Estimated by a model fitted to DFT

HfO$_2$ in Pca2$_1$, B$_\text{Hf}$–Cd$_\text{Hf}$ by ML-predicted HSE06 (remark: shallow levels aren't counted) => charge-state transition level (-3/-4) under the CBM 0.45 eV